According to ML-r2SCAN, Rb3La3Y6Tl6S19 (space group Pmm2) has a bulk modulus B0 of 39.6 GPa.

At the ML-r2SCAN+U level, BaLa4I4FeO13 (space group P4/m) (at 300 K) shows a lattice thermal conductivity without isotope scattering of 1.56 W m-1 K-1.

According to ML-r2SCAN+rVV10 with HSE06 band edges, the Pb(100)/ML GeS contact (remark: this method failed a lab check) has an n-type Schottky barrier height of 0.88 eV.

At the ML-r2SCAN+rVV10 level, Ru(0001) on Ti-ended Ti2AlN(0001) (211 MAX structure) (remark: this method failed a lab check) shows a W_sep of 6.09 J/m².

At the ML-r2SCAN and r2SCAN+rVV10 level, SiAsS (space group Pnna) shows an ε(0) of 8.6.

According to ML-r2SCAN, the (10-14) surface plane of Cs2Pd2Hg intermetallic (space group R-3m) has a surface formation energy of 0.22 J/m².

According to ML-r2SCAN, CaYSn4 intermetallic (space group Cmcm) has an ωp of 4.22 eV.

According to ML-r2SCAN+rVV10, the barium nickel selenide BaNiSe2 (space group P21/c) has a G-modulus of 18.8 GPa.